- Ag on GaN(000-1): ML-r2SCAN specific interfacial energy 1.67 J/m²
- ScIr<sub>2</sub> on top of GaAs (001): ML-r2SCAN specific interfacial energy 0.41 J/m²
- V3Si on SiGe(110): ML-r2SCAN specific interfacial energy 0.96 J/m²
- RuAl on Cd2SeTe(001): ML-r2SCAN specific interfacial energy 0.94 J/m²
- TaSi<sub>2</sub> on top of 3C-SiC (110): ML-r2SCAN specific interfacial energy 2.87 J/m²
- ScCu on Ge(001): ML-r2SCAN specific interfacial energy -1.00 J/m²
- ScGe on top of ZnO (000-1): ML-r2SCAN specific interfacial energy -5.36 J/m²
- PtTe<sub>2</sub> on top of InGaP<sub>2</sub> (110): ML-r2SCAN specific interfacial energy 0.53 J/m²
- WRh<sub>3</sub> on top of c-BN (110): ML-r2SCAN specific interfacial energy 4.16 J/m²
- MoAl<sub>5</sub> on top of GaN (0001): ML-r2SCAN specific interfacial energy -0.63 J/m²
- Cd on AlN(000-1): ML-r2SCAN specific interfacial energy 1.74 J/m²
- TiSi<sub>2</sub> on top of ZnSe (001): ML-r2SCAN specific interfacial energy 0.72 J/m²
- NbN on top of Ge (110): ML-r2SCAN specific interfacial energy 0.89 J/m²
- ZrVSi on top of InGaP<sub>2</sub> (001): ML-r2SCAN specific interfacial energy -0.38 J/m²
- NbPd<sub>3</sub> on top of AlSb (001): ML-r2SCAN specific interfacial energy -0.05 J/m²
- ScAs on top of AlGaAs<sub>2</sub> (001): ML-r2SCAN specific interfacial energy 0.96 J/m²